ML estimates for real and hypothetical materials (not first-principles results)

ML-DFT (r2SCAN) run on Zr3TiSnC3 (space group P63/mmc) finished: bulk resistivity at room temperature = 20.2 micro-ohm cm